CaAg(SeO3)2 (C2/c) / ML-r2SCAN and HSE06 / total (electronic + ionic) dielectric constant 8
Li3InGa4Cu2SeS9 (P-1) / ML-r2SCAN and r2SCAN+rVV10 / total (electronic + ionic) dielectric constant 9
Gd2O2Se (P-3m1) / ML-r2SCAN and HSE06 / total (electronic + ionic) dielectric constant 14
InTaO4 (Pnc2) / ML-r²SCAN / total (electronic + ionic) dielectric constant 19
CaVO3Cl (Pnma) / ML-r²SCAN / total (electronic + ionic) dielectric constant 13
K2HI2O6Cl (Pca2_1) / ML-r²SCAN / total (electronic + ionic) dielectric constant 8
Be3Ga2Si6O18 (P6/mcc) / ML-r²SCAN / total (electronic + ionic) dielectric constant 5.9
Cs2AgH3S3 (R-3m) / ML-r2SCAN and r2SCAN+rVV10 / total (electronic + ionic) dielectric constant 8
Ca2YTiSi2O9I (P1) / ML-r²SCAN / total (electronic + ionic) dielectric constant 15
Sc2SnO5 (Pna2_1) / ML-r2SCANh / total (electronic + ionic) dielectric constant 15
AgCuF3 (P-1) / ML-r²SCAN / total (electronic + ionic) dielectric constant 8
Mg2AlGaAs2S2 (R3m) / ML-r2SCAN and r2SCAN+rVV10 / total (electronic + ionic) dielectric constant 9
RbSrCd2P17 (Fmmm) / ML-r2SCAN and r2SCAN+rVV10 / total (electronic + ionic) dielectric constant 11
K4Mn6Fe2O13 (I4_122) / ML-r2SCAN+U and HSE06 / total (electronic + ionic) dielectric constant 12
Al6O3N4 (P6_3/mmc) / ML-r²SCAN / total (electronic + ionic) dielectric constant 9
LiYMg2S4 (P2/m) / ML-r2SCAN and r2SCAN+rVV10 / total (electronic + ionic) dielectric constant 18
Ra2SrPoO6 (R-3) / ML-r²SCAN / total (electronic + ionic) dielectric constant 20
K2SiP2 (Ibam) / ML-r²SCAN / total (electronic + ionic) dielectric constant 9
K4Si5Ni6Ge5O28 (P2/m) / ML-r2SCAN+U and HSE06 / total (electronic + ionic) dielectric constant 7
Cs2TeBr6 (Fm-3m) / ML-r2SCAN and r2SCAN+rVV10 / total (electronic + ionic) dielectric constant 7
TlLuMnSe3 (Cmcm) / ML-r²SCAN / total (electronic + ionic) dielectric constant 20
KInF4 (P2_1/m) / ML-r2SCAN+U, with HSE06's ε∞ / total (electronic + ionic) dielectric constant 6.3
InNbO3 (R-3) / ML-r2SCANh / total (electronic + ionic) dielectric constant 22
HgCaTe2 (I-42d) / ML-r2SCAN and r2SCAN+rVV10 / total (electronic + ionic) dielectric constant 12
Ag2InAlO4 (R-3m) / ML-r²SCAN / total (electronic + ionic) dielectric constant 10
Rb2Mg3Nb4Te4Se18 (C222) / ML-r2SCAN and r2SCAN+rVV10 / total (electronic + ionic) dielectric constant 11
SiB6P (Cm) / ML-r2SCAN and r2SCAN+rVV10 / total (electronic + ionic) dielectric constant 9
AlBS3 (Cmc2_1) / ML-r2SCAN and r2SCAN+rVV10 / total (electronic + ionic) dielectric constant 9
UMoSe6 (P1) / ML-r2SCAN+U / total (electronic + ionic) dielectric constant 14
Li2V2TeO8 (C2/m) / ML-r2SCAN+U, with HSE06's ε∞ / total (electronic + ionic) dielectric constant 18
YAgTe2 (P-42_1m) / ML-r2SCANh / total (electronic + ionic) dielectric constant 17
AgMg2AlSe4 (I-42m) / ML-r2SCAN and r2SCAN+rVV10 / total (electronic + ionic) dielectric constant 7